Output of a DFT surrogate for known or invented materials (not first-principles results).

ML-DFT (r2SCAN) run on rhombohedral Cd2CaPuO6 (R3) finished: shear modulus = 39.4 GPa
ML-DFT (r2SCAN) run on orthorhombic Au3GaSi (Cmcm) finished: shear modulus = 22.9 GPa
ML-r2SCAN+rVV10 run on trigonal SrSiWO6 (P312) finished: shear modulus = 57 GPa
ML-r2SCAN+rVV10 run on monoclinic Ni11H14ClNO2 (P2_1) finished: shear modulus = 28.4 GPa